About these data: all values are estimated by a machine-learned model of the named method and are neither calculated nor measured. Some random noise has been added.

The estimated r2SCAN work of separation for Ni(111) deposited over 8.8e14 Cl atoms per square centimetre on bixbyite-type Y2O3(110) (remark: not checked against measurements) is about 0.32 J/m2.
With exchange and correlation described by estimated r2SCAN, the work of separation for a film of Os(0001) on Ta2C(01-12) (anti-CdI2 structure) with 1.1e15 C atoms per square centimetre at the interface (remark: not checked against measurements) is 2.47 J/m².
Estimated r2SCAN predicts the work of separation (relaxed separated slabs minus the joined interface, per unit area, with the impurity on its preferred side) for the interface between Pb(001) and ζ-Fe2N-type Mo2C(101) containing a sheet density of 2.4e14 N atoms per cm² (remark: not checked against measurements) to be about 0.9 J/m².
Estimated relaxed separation work for Cu(111)/Al-ended 211 MAX-type Nb2AlC(0001) with H at a dose of 9.4e14 cm^-2 between film and substrate (remark: not checked against measurements) (estimated r2SCAN): about 1.9 J/m2.
What does estimated r2SCAN+rVV10 give for the relaxed work of separation (cost per unit area of detaching the film, with the impurity on the more favourable face) of an overlayer of Bi(0001) on WO3(001) (monoclinic tungsten trioxide structure) with F at a coverage of 1.17 ML at the buried interface (remark: this method failed a lab check: a work of adhesion's change between two substrates)? about 0.8 J/m².
Evaluating the work of separation after relaxation for a layer of Au(001) on a substrate of Ta2B(101) (CuAl2 structure) with Al at an areal density of 3.1 nm^-2 sandwiched between them (remark: not checked against measurements) with estimated r2SCAN gives 2.82 J/m².
Based on estimated r2SCAN+rVV10, the work of adhesion (energy per area to part the interface into relaxed surfaces, leaving the impurity where the energy is lower) for the interface between TiN(001) and rutile-type OsO2(110) containing 10.0 atoms of H per square nanometre (remark: this method has passed no lab check, and failed one on pairs that react) is estimated at about 0.39 J/m2.
The entry for Sn(100) deposited over 6.6 Cl atoms per square nanometre on C54-type TiSi2(010) (remark: this method has passed no lab check, and failed one on pairs that react) records the estimated r2SCAN+rVV10 work of separation (relaxed separated slabs minus the joined interface, per unit area, with the impurity on its preferred side) as about 0.51 J/m2.
Here the work of separation (relaxed separated slabs minus the joined interface, per unit area, with the impurity on its preferred side) for Pd(001) bonded to CdF2(111) (fluorite structure) with H at an areal density of 3.2 nm^-2 in between (remark: not checked against measurements) is given by estimated r2SCAN as about 0.6 J/m².
Estimated r2SCAN+rVV10 predicts the work of separation after relaxation for Ir(111) on HfO2(101) (tetragonal zirconia structure) with B at 3/4 monolayer coverage trapped beneath the film (remark: this method failed a lab check: a work of adhesion's change between two substrates) to be about 2.8 J/m².
The estimated r2SCAN prediction for the relaxed work of separation (impurity left on the energetically preferred surface) of MoO2(100) (tugarinovite structure) covered first with 8.5 atoms/nm² of N and then with Ru(0001) (remark: not checked against measurements) is 1.4 J/m².
Property: work of separation (relaxed separated slabs minus the joined interface, per unit area, with the impurity on its preferred side); system: Rh(111) deposited over C at a coverage of 3/4 ML on WO3(010) (monoclinic tungsten trioxide structure) (remark: not checked against measurements); estimated r2SCAN value: about 0.4 J/m2.
The estimated r2SCAN prediction for the work of separation of the Au(111)/MnP-type PdSi(111) junction incorporating F at an areal density of 7.5 nm^-2 (remark: not checked against measurements) is about 0.0 J/m2.
